Learned estimates of DFT results for possibly hypothetical materials.

ML-r2SCAN run on Na2Ca4Nd4GeN5 (space group P4mm) finished: rigidity modulus = 30.4 GPa
ML-r²SCAN+D4 run on EuTa2S6 (space group P21/c) finished: rigidity modulus = 25.2 GPa
ML-PBEsol run on orthorhombic Mg3V9W8 (space group Amm2) finished: rigidity modulus = 57 GPa
ML-r²SCAN+rVV10 run on rhombohedral Rb2CdGeBr6 (space group R-3) finished: rigidity modulus = 10.5 GPa